Compound, Space group, Case, Theory, Remark, Result
La3TaO7, Cmcm, "neutral Ta vacancy, Ta-rich", ML-r2SCAN, -, net moment change 1.25 Bohr magnetons
MoO25Sb6Sn3Sr4, "P21, no. 4", -, ML-r2SCAN+rVV10, -, net magnetization 0.000 μB/atom
KNiP3Zr, "P2, no. 3", -, ML-r2SCAN, -, elastic stiffness constant C44 21.4 GPa
Ag4Ba3Bi4, "Immm, no. 71", -, ML-r2SCAN+rVV10, -, dielectric loss factor ε″ at 633 nm wavelength 16.2
BaCoCuO5Sc, "P4mm, no. 99", -, ML-r2SCAN+U, -, E(next same-spin CB) − E(lowest CB) 0.94 eV
GeOs3, "P6322, no. 182", -, ML-r2SCAN, -, elastic stiffness constant C12 235 GPa
GeHf3Pd3Si2, "P-62m, no. 189", -, ML-r2SCAN, -, reflectance at a wavelength of 550 nm 48.2 %
nickelous nitrate, "R3, no. 146", -, ML-r2SCAN+rVV10 shifted to the HSE06 gap, -, ordinary refractive index at 589 nm 1.84
melt-quenched amorphous Fe34Pt40Co26, -, -, ML-r2SCAN, a learned potential made the glass, mean coordination 12.0
Al9CsIn8Ir3La2, "P4mm, no. 99", -, ML-r2SCAN, -, elastic stiffness constant C66 39.7 GPa
HoMg5Y4, "P4/mmm, no. 123", -, ML-r2SCAN, -, bulk-to-shear modulus ratio 1.70
SrTiO3 (100) [Pm-3m] with a LiPb (11-20) [R-3m] overlayer, -, -, ML-r2SCAN+rVV10 with HSE06 band edges, this method failed a lab check, p-type barrier height 3.17 eV
MnPd2, "Immm, no. 71", -, ML-r2SCAN, -, transverse sound velocity 2.46 km s⁻¹
PdRhZr2, "Amm2, no. 38", -, ML-r2SCAN, -, Poisson ratio 0.396
Ag2La8Mg3Sn3, "C2/m, no. 12", -, ML-r2SCAN, -, smallest principal value of unscreened ħω_p 1.50 eV
LaMg8Ca3, P-31m, -, ML-r2SCAN, -, ħω_p (max) 3.30 eV
BiCdMg, "P3m1, no. 156", -, ML-r2SCAN+rVV10, -, "absorption cross section per particle volume (C_abs/V) for a small sphere immersed in water, 400 to 700 nm 9.8 μm²/μm³"
BaLiLuF6, P-31c, -, ML-r2SCAN, -, universal anisotropy 1.26
In3MgSr2, "Fmmm, no. 69", -, ML-r2SCAN, -, reflectance trough wavelength 448 nm
Fe(OH)2, P-3m1, -, ML-r2SCAN+U+rVV10 and HSE06, -, integrated IR intensity (strongest peak) 1215 km/mol
Ni3Zn3Ga2, Cmcm, -, ML-r2SCAN, -, resistivity–mean free path product along the best axis 9.1 ×10⁻¹⁶ Ω m²
film of W (110) on OsB2 (110) (ruthenium diboride type), -, -, ML-r2SCAN+rVV10, this method failed a lab check, work of adhesion (capped at twice the metal surface energy) 5.1 J/m^2
YAl3B12C5, P-1, at 300 K, ML-r2SCAN, -, percentage of lattice thermal conductivity from wave-like tunnelling 3.3
YNiSb (110) [F-43m] with a ScAl3 (100) [Pm-3m] overlayer, -, -, ML-r2SCAN+rVV10, -, interface dipole (ID) 0.71 eV